ML-r²SCAN gives SrGeAs (P4/nmm) a predicted band gap of 0.00 eV.
ML-r2SCAN with HSE06's shift gives amorphous SiO2-WO3-B2O3-CaO (molar ratio 48:29.1:11.7:11.2) (remark: a learned potential made the glass; this method failed a lab check) a predicted Tauc gap of 4.63 eV.
ML-r2SCAN+rVV10 gives NH4Be2(LaO3)F2 (R3, no. 146) (remark: without LO-TO splitting) a highest zone-center phonon frequency of 3512 cm-1.
ML-r²SCAN gives H2HfN2 (P-3m1, no. 164) a mean lattice thermal conductivity with one isotope of each element at 300 K by the Boltzmann equation in r2SCAN of 14.6 W/(m K).
ML-r²SCAN gives the (1 0 0) facet of silver platinum selenide (AgPt2Se4) (Fd-3m, no. 227) a work function of 5.19 eV.
ML-HSE06+SOC predicts that the interface of AlGaAs (Al fraction 0.3125) with AlAsP (P fraction 0.75) (substrate: GaAs(001)) (remark: this method failed a lab check) has a hole barrier from the first layer into the second of 0.65 eV.
ML-HSE06+SOC gives Bi3SbSe6 (R-3m, no. 166) a mean electron effective mass of 0.162 m_e.
ML-HSE06+SOC predicts that the interface of GaAsSb (Sb fraction 0.5625) with In0.4375Al0.5625As0.4375P0.5625 (substrate: In0.25Al0.75As(001)) (remark: this method failed a lab check) has an electron barrier from the first layer into the second of 0.09 eV.
ML-r²SCAN gives K9Al4Ga3Ag2Sb2Se13 (Fdd2, no. 43) (temperature: 300) a mean lattice thermal conductivity with one isotope of each element at 300 K by the Boltzmann equation in r2SCAN of 0.38 W/(m K).
ML-HSE06+SOC gives the interface of InAlAs (In fraction 0.625) with Hg0.375Cd0.375Mg0.25S0.625Se0.375 (substrate: InP(001)) (remark: this method failed a lab check) an electron barrier from the first layer into the second of -0.52 eV.
ML-r²SCAN gives cesium europium fluoride (CsEu3F10) (P3, no. 143) (at 300 K) an isotopically pure lattice thermal conductivity of 1.52 W/(m K).
an ML model of a learned potential predicts that amorphous Ti34Si30Mg30Y6 oxide has a density of 3.38 g/cm³.
ML-r²SCAN gives P9O21(AsO4) (I-4, no. 82) a formation energy of -2.03 eV/atom.
ML-r²SCAN predicts that Sc3P2S (P-3m1, no. 164) has a phonon-limited resistivity at 300 K of 14.6 μΩ cm.
ML-r²SCAN predicts that the dilute limit of Ba doping in bcc W has a heat of solution from its element of 7.27 eV.
an ML model of a dielectric-dependent hybrid+SOC predicts that the interface of CaZrO3 with KNbO3 (substrate: SrSn0.5Ti0.5O3(001)) (remark: this method failed a lab check) has a hole barrier from the first layer into the second of -0.46 eV.